SrHf2Ni2P4O17 (Cmc21) by ML-r2SCAN => predicted band gap 3.10 eV